Estimates for ideal, clean interfaces

Pm-3m YbHg(110) grown on R-3m RbErS₂(0001) by ML-predicted r2SCAN+rVV10 (remark: this method failed a lab check: work of separation) → ideal work of separation (W_sep) 0.3 J m-2
Au(111) on Zr-ended SrZrO3(010) (orthorhombic perovskite structure) by ML-predicted r2SCAN+rVV10 (remark: this method failed a lab check: a work of adhesion's change between two substrates) → separation work 1 J m-2
I4/mmm WSi2(001) on R-3m BaGeF6(01-12) by ML-predicted r2SCAN+rVV10 (remark: this method failed a lab check: work of separation) → ideal work of separation (W_sep) 0.7 J m-2
Pm-3m BaNbO₃(100) grown on Pm-3m YPd₃(100) by ML-predicted r2SCAN+rVV10 → ideal work of separation (W_sep) 2.7 J m-2
Pnma BaCO₃(001) grown on R-3m Sr₃P₂O₈(0001) by ML-predicted r2SCAN+rVV10 → ideal work of separation (W_sep) 0.7 J m-2
Pm-3m ZrIr₃(100) grown on I4/mmm NbPd₃(001) by ML-predicted r2SCAN+rVV10 → ideal work of separation (W_sep) 7.5 J m-2
P-3m1 ZrTe2(0001) on Cmcm LaRh(001) by ML-predicted r2SCAN+rVV10 → ideal work of separation (W_sep) 1.3 J m-2
P2₁/c Pd₇Se₂(001) grown on Pm-3m LaMg(100) by ML-predicted r2SCAN+rVV10 → ideal work of separation (W_sep) 4.5 J m-2
Pa-3 PdAs₂(111) grown on P6₃/mmc Nb₂GaC(0001) by ML-predicted r2SCAN+rVV10 → ideal work of separation (W_sep) 3.9 J m-2
P4₂/mnm MoO₂(101) grown on I4/mmm TiGa₃(001) by ML-predicted r2SCAN+rVV10 → ideal work of separation (W_sep) 2.7 J m-2
Fm-3m GeTe(100) grown on Fm-3m SrO(100) by ML-predicted r2SCAN+rVV10 → ideal work of separation (W_sep) 0.5 J m-2
I4/mmm BaO2(110) on Fm-3m PbSe(110) by ML-predicted r2SCAN+rVV10 → ideal work of separation (W_sep) 0.5 J m-2
Im-3m Fe(110) grown on Pm-3m NbIr₃(110) by ML-predicted r2SCAN+rVV10 → ideal work of separation (W_sep) 5.3 J m-2
P4₂/mnm SnO₂(110) grown on Cmc2₁ Mg₂PN₃(100) by ML-predicted r2SCAN+rVV10 → ideal work of separation (W_sep) 1.1 J m-2
Pnma LaYO₃(001) grown on P2₁/m HfS₃(001) by ML-predicted r2SCAN+rVV10 → ideal work of separation (W_sep) 0.6 J m-2
Pm-3m HfRu(111) grown on Fm-3m VH₂(111) by ML-predicted r2SCAN+rVV10 → ideal work of separation (W_sep) 3.3 J m-2
CuZn(110) on YVO4(100) (zircon structure) by ML-predicted r2SCAN+rVV10 (remark: this method failed a lab check: a work of adhesion's change between two substrates) → separation work 0.6 J m-2
Immm Ti3B4(001) on Ibam Ba2ZnSb2(110) by ML-predicted r2SCAN+rVV10 (remark: this method failed a lab check: work of separation) → ideal work of separation (W_sep) 1 J m-2
Pm-3m VRh3(110) on I4/mmm Gd2BiO2(001) by ML-predicted r2SCAN+rVV10 → ideal work of separation (W_sep) 3.2 J m-2
Fm-3m K₂PtCl₆(110) grown on I-42d AgInSe₂(101) by ML-predicted r2SCAN+rVV10 → ideal work of separation (W_sep) 0.2 J m-2
Pnma SrRuO₃(010) grown on Pm-3m BaNbO₃(110) by ML-predicted r2SCAN+rVV10 → ideal work of separation (W_sep) 2.2 J m-2
I4/mcm CuAl₂(211) grown on Pm-3m Sc₃InN(110) by ML-predicted r2SCAN+rVV10 → ideal work of separation (W_sep) 2.3 J m-2
Pm-3n Nb3Au(100) on Fm-3m Li2Se(111) by ML-predicted r2SCAN+rVV10 (remark: this method failed a lab check: work of separation) → ideal work of separation (W_sep) 1.2 J m-2
I41/amd YSi2(001) on Fd-3m LaRh2(110) by ML-predicted r2SCAN+rVV10 → ideal work of separation (W_sep) 3.7 J m-2
Pd(111)/TaN-terminated Ta₂N(−12−11) (ε-Fe2N type) by ML-predicted r2SCAN+rVV10 (remark: this method has passed no lab check, and failed one on pairs that react) → separation work 4.6 J m-2
Pmn2₁ TaIrTe₄(001) grown on Fm-3m Li₂S(110) by ML-predicted r2SCAN+rVV10 (remark: this method failed a lab check: work of separation) → ideal work of separation (W_sep) 0.3 J m-2
Cu₃Au(111)/Al-terminated Ti₂AlC(0001) (211 MAX type) by ML-predicted r2SCAN+rVV10 (remark: this method has passed no lab check, and failed one on pairs that react) → separation work 3.1 J m-2
Pm-3m K₃OI(100) grown on F-43m BN(100) by ML-predicted r2SCAN+rVV10 → ideal work of separation (W_sep) 3.1 J m-2
P63mc Ru7B3(0001) on Fm-3m YH2(111) by ML-predicted r2SCAN+rVV10 → ideal work of separation (W_sep) 3.5 J m-2
Pm-3m MgPd(110) grown on Cmcm Pd₃S(001) by ML-predicted r2SCAN+rVV10 → ideal work of separation (W_sep) 2.4 J m-2
Fm-3m Pb(100) grown on R-3 Mo₃Te₄(01-12) by ML-predicted r2SCAN+rVV10 → ideal work of separation (W_sep) 0.6 J m-2
Na(110)/B-terminated MgB₂(10−14) (aluminium diboride type) by ML-predicted r2SCAN+rVV10 (remark: this method has passed no lab check, and failed one on pairs that react) → separation work 1.1 J m-2